Values estimated by a neural network

With ML-r²SCAN, we obtain for NiSn2F6 in No. 14 a formation energy with SOC of -2.37 eV per atom.
Calculations on TiIr4Pt in No. 99 with ML-r²SCAN yield a formation energy with SOC of -0.49 eV per atom.
With ML-r²SCAN, we obtain for MgNp2F11 in Ibam a formation energy with SOC of -3.70 eV per atom.
Calculations on Ca4Rh3Ir in No. 139 with ML-r²SCAN yield a formation energy with SOC of -0.32 eV per atom.
Calculations on BaZn2F6 in No. 162 with ML-r²SCAN+U yield a formation energy with SOC of -3.12 eV per atom.
Calculations on Pr3NI3 in P21/m with ML-r²SCAN+rVV10 yield a formation energy with SOC of -1.50 eV per atom.
With ML-r²SCAN+U, we obtain for Nb15CdO24 in No. 148 a formation energy with SOC of -2.54 eV per atom.
Calculations on Mg9Zn12Fe2Ni8 in No. 139 with ML-r²SCAN yield a formation energy with SOC of -0.12 eV per atom.
With ML-r²SCAN, we obtain for Sn5Sb2 in No. 166 a formation energy with SOC of 0.03 eV per atom.
With ML-r²SCAN, we obtain for Ca5Al2Si2N8 in No. 126 a formation energy with SOC of -1.45 eV per atom.
Calculations on Sr10La5Ge3Au12 in No. 123 with ML-r²SCAN yield a formation energy with SOC of -0.80 eV per atom.
With ML-r²SCAN, we obtain for Sr2Cu3Al9 in No. 15 a formation energy with SOC of -0.23 eV per atom.
Calculations on Hf20GeRu16Pt3 in P-4m2 with ML-r²SCAN yield a formation energy with SOC of -0.84 eV per atom.
With ML-r²SCAN+rVV10, we obtain for Zn2PI in No. 166 a formation energy with SOC of -0.35 eV per atom.
With ML-r²SCAN, we obtain for IrMo6S8 in R-3 a formation energy with SOC of -0.70 eV per atom.
With ML-r²SCAN, we obtain for Fr3Lu3Sn2S2O8F12 in P-1 a formation energy with SOC of -2.91 eV per atom.
With ML-r²SCAN+rVV10, we obtain for Al2SnS4 in I422 a formation energy with SOC of -0.99 eV per atom.
Calculations on Ca7EuS2O12 in No. 156 with ML-r²SCAN yield a formation energy with SOC of -2.84 eV per atom.
With ML-r²SCAN, we obtain for Pt2Au5Zn in I4/mmm a formation energy with SOC of -0.09 eV per atom.
With ML-r²SCAN, we obtain for Bi2Au2Po3 in No. 63 a formation energy with SOC of 0.05 eV per atom.
With ML-r²SCAN+rVV10, we obtain for NpP2Sn6 in No. 84 a formation energy with SOC of -0.16 eV per atom.
Calculations on BaRh2Ir3 in No. 191 with ML-r²SCAN yield a formation energy with SOC of -0.09 eV per atom.
Calculations on CsAgLa2F8 in No. 47 with ML-r²SCAN yield a formation energy with SOC of -3.62 eV per atom.
With ML-r²SCAN, we obtain for Ca3Pt6Cu2 in No. 229 a formation energy with SOC of -0.71 eV per atom.